Estimated by a model fitted to DFT

wurtzite AlN [P63mc], C on Al's site next to Li on Al's site by ML-predicted hybrid DFT (HSE06) (remark: shallow levels aren't counted) → transition level above valence band (+1/0) 0.91 eV